| compound | functional | remark | result |
|---|---|---|---|
| film of monoclinic NbTe$_{2}$(20$\bar{1}$) on tetragonal CsAuCl$_{3}$(001) | ML-r2SCAN+rVV10 with HSE06 band edges | this method failed a lab check | n-type Schottky barrier height 0.51 eV |
| gallium-arsenic-selenium glass (11 at.% Ga, 39 at.% As and 50 at.% Se) | ML-HSE06 hybrid DFT | a learned potential made the glass | estimated band gap excluding tail states 2.03 eV |